Estimates, from a fitted model

Sc7Rb2H5O14 exhibits an ML-estimated thermal conductivity of 13.1 W/mK. Se0.9Co0.1 exhibits an ML-estimated thermal conductivity of 1.41 W/mK. Nd2BaSe4 exhibits an ML-estimated thermal conductivity of 1.18 W/mK. NbHg3Te2I3Cl4 exhibits an ML-estimated thermal conductivity of 0.305 W/mK.